Predictions of a model fitted to DFT for materials that may not exist (not calculations)

Within an ML model of a dielectric-dependent hybrid + spin-orbit coupling, PbHf0.25Sn0.75O3/K0.5Ag0.5SbO3 on a (001) LaGaO3 substrate (remark: this method failed a lab check) is found to have an electron barrier from the first layer into the second of -2.48 eV.
YSc0.75In0.25O3/BaSnO3 on a (001) Ba0.5Pb0.5Hf0.5Ti0.5O3 substrate was studied in an ML model of a dielectric-dependent hybrid + spin-orbit coupling (remark: this method failed a lab check), where its electron barrier from the first layer into the second equals -3.73 eV.
SrTiO3/K0.5Na0.5Ta0.5Nb0.5O3 on LaAl0.75Ga0.25O3(001) was studied in an ML model of a dielectric-dependent hybrid + spin-orbit coupling (remark: this method failed a lab check), where its electron barrier from the first layer into the second equals -0.33 eV.
BaZr0.75Ti0.25O3/BiGaO3 on a (001) LaGaO3 substrate was studied in an ML model of a dielectric-dependent hybrid + spin-orbit coupling (remark: this method failed a lab check), where its electron barrier from the first layer into the second equals -0.07 eV.
Na0.5Ag0.5NbO3/PbZrO3 on a (001) K0.5Ag0.5TaO3 substrate was studied in an ML model of a dielectric-dependent hybrid + spin-orbit coupling (remark: this method failed a lab check), where its electron barrier from the first layer into the second equals 0.93 eV.
Within an ML model of a dielectric-dependent hybrid + spin-orbit coupling, β-In0.25Ga1.75O3/β-AlIn0.5Ga0.5O3 on a (−201) β-AlIn0.25Ga0.75O3 substrate (remark: this method failed a lab check) is found to have an electron barrier from the first layer into the second of 0.33 eV.
β-In0.5Ga1.5O3/β-Al0.25In0.5Ga1.25O3 on a (001) β-Ga2O3 substrate was studied in an ML model of a dielectric-dependent hybrid + spin-orbit coupling (remark: this method failed a lab check), where its electron barrier from the first layer into the second equals 0.14 eV.
Within an ML model of a dielectric-dependent hybrid + spin-orbit coupling, Ba0.5Sr0.5HfO3/La0.5Bi0.5In0.5Y0.5O3 on BaSnO3(001) (remark: this method failed a lab check) is found to have an electron barrier from the first layer into the second of -0.63 eV.
LaGa0.25Sc0.75O3/AgTa0.25Sb0.75O3 on a (001) Ba0.5Sr0.5Sn0.25Ti0.75O3 substrate was studied in an ML model of a dielectric-dependent hybrid + spin-orbit coupling (remark: this method failed a lab check), where its electron barrier from the first layer into the second equals -3.82 eV.
Within an ML model of a dielectric-dependent hybrid + spin-orbit coupling, β-In0.25Ga1.75O3/β-Al1.5Ga0.5O3 on a (−201) β-Al0.75Ga1.25O3 substrate (remark: this method failed a lab check) is found to have an electron barrier from the first layer into the second of 1.35 eV.
Within an ML model of a dielectric-dependent hybrid + spin-orbit coupling, K0.5Na0.5TaO3/BiGa0.25Sc0.75O3 on a (001) LaInO3 substrate (remark: this method failed a lab check) is found to have an electron barrier from the first layer into the second of 0.33 eV.
Sr0.5Pb0.5HfO3/PbZr0.75Hf0.25O3 on a (001) La0.5Bi0.5InO3 substrate was studied in an ML model of a dielectric-dependent hybrid + spin-orbit coupling (remark: this method failed a lab check), where its electron barrier from the first layer into the second equals -0.90 eV.
Within an ML model of a dielectric-dependent hybrid + spin-orbit coupling, β-In0.5Ga1.5O3/β-Al1.5Ga0.5O3 on a (−201) β-Ga2O3 substrate (remark: this method failed a lab check) is found to have an electron barrier from the first layer into the second of 1.39 eV.
Ba0.5Pb0.5TiO3/LaAl0.5In0.5O3 on a (001) YInO3 substrate was studied in an ML model of a dielectric-dependent hybrid + spin-orbit coupling (remark: this method failed a lab check), where its electron barrier from the first layer into the second equals 2.65 eV.
CaZrO3/BaZrO3 on SrTiO3(001) was studied in an ML model of a dielectric-dependent hybrid + spin-orbit coupling (remark: this method failed a lab check), where its electron barrier from the first layer into the second equals -0.99 eV.
Within an ML model of a dielectric-dependent hybrid + spin-orbit coupling, β-Al0.75Ga1.25O3/β-Al1.25Ga0.75O3 on a (010) β-In0.25Ga1.75O3 substrate (remark: this method failed a lab check) is found to have an electron barrier from the first layer into the second of 0.49 eV.
Within an ML model of a dielectric-dependent hybrid + spin-orbit coupling, PbHfO3/LaAl0.5Y0.5O3 on a (001) Ba0.5Sr0.5HfO3 substrate (remark: this method failed a lab check) is found to have an electron barrier from the first layer into the second of 2.39 eV.
β-Al0.75In0.25GaO3/β-Al0.5Ga1.5O3 on a (−201) β-Al0.75In0.25GaO3 substrate was studied in an ML model of a dielectric-dependent hybrid + spin-orbit coupling (remark: this method failed a lab check), where its electron barrier from the first layer into the second equals -0.21 eV.
Within an ML model of a dielectric-dependent hybrid + spin-orbit coupling, β-Al1.25In0.25Ga0.5O3/β-In0.25Ga1.75O3 on β-AlGaO3(001) (remark: this method failed a lab check) is found to have an electron barrier from the first layer into the second of -0.87 eV.
Sr0.5Pb0.5SnO3/LaSc0.5In0.5O3 on a (001) NaTa0.25Nb0.75O3 substrate was studied in an ML model of a dielectric-dependent hybrid + spin-orbit coupling (remark: this method failed a lab check), where its electron barrier from the first layer into the second equals 2.62 eV.
Within an ML model of a dielectric-dependent hybrid + spin-orbit coupling, BaSn0.5Ge0.5O3/BaZr0.25Sn0.75O3 on a (001) Sr0.5Pb0.5Hf0.5Sn0.5O3 substrate (remark: this method failed a lab check) is found to have an electron barrier from the first layer into the second of 2.68 eV.
Within an ML model of a dielectric-dependent hybrid + spin-orbit coupling, K0.5Na0.5TaO3/Ba0.5Sr0.5ZrO3 on a (001) BaSn0.25Ti0.75O3 substrate (remark: this method failed a lab check) is found to have an electron barrier from the first layer into the second of 1.47 eV.
Within an ML model of a dielectric-dependent hybrid + spin-orbit coupling, β-Al1.25In0.5Ga0.25O3/β-Al0.75In0.25GaO3 on β-AlIn0.5Ga0.5O3(001) (remark: this method failed a lab check) is found to have an electron barrier from the first layer into the second of -0.02 eV.
Within an ML model of a dielectric-dependent hybrid + spin-orbit coupling, CaHf0.25Ti0.75O3/BiLuO3 on a (001) PrScO3 substrate (remark: this method failed a lab check) is found to have an electron barrier from the first layer into the second of 0.85 eV.
PbHf0.5Ge0.5O3/CaHf0.25Sn0.75O3 on a (001) LaInO3 substrate was studied in an ML model of a dielectric-dependent hybrid + spin-orbit coupling (remark: this method failed a lab check), where its electron barrier from the first layer into the second equals 0.55 eV.
LaScO3/SrSnO3 on a (001) PbTiO3 substrate was studied in an ML model of a dielectric-dependent hybrid + spin-orbit coupling (remark: this method failed a lab check), where its electron barrier from the first layer into the second equals -2.46 eV.
Within an ML model of a dielectric-dependent hybrid + spin-orbit coupling, β-Al1.5In0.25Ga0.25O3/β-Al1.25Ga0.75O3 on a (−201) β-AlGaO3 substrate (remark: this method failed a lab check) is found to have an electron barrier from the first layer into the second of 0.08 eV.
Within an ML model of a dielectric-dependent hybrid + spin-orbit coupling, CaSnO3/LaLuO3 on a (001) LaLuO3 substrate (remark: this method failed a lab check) is found to have an electron barrier from the first layer into the second of 3.40 eV.
Within an ML model of a dielectric-dependent hybrid + spin-orbit coupling, KTa0.75Nb0.25O3/KTa0.5Nb0.5O3 on a (001) SrTiO3 substrate (remark: this method failed a lab check) is found to have an electron barrier from the first layer into the second of -0.15 eV.
Within an ML model of a dielectric-dependent hybrid + spin-orbit coupling, KNb0.5Sb0.5O3/AgNbO3 on AgSbO3(001) (remark: this method failed a lab check) is found to have an electron barrier from the first layer into the second of -1.40 eV.
BaTiO3/BaZrO3 on KTaO3(001) was studied in an ML model of a dielectric-dependent hybrid + spin-orbit coupling (remark: this method failed a lab check), where its electron barrier from the first layer into the second equals 1.44 eV.
NaTa0.5Sb0.5O3/SrTiO3 on a (001) NdGaO3 substrate was studied in an ML model of a dielectric-dependent hybrid + spin-orbit coupling (remark: this method failed a lab check), where its electron barrier from the first layer into the second equals -1.02 eV.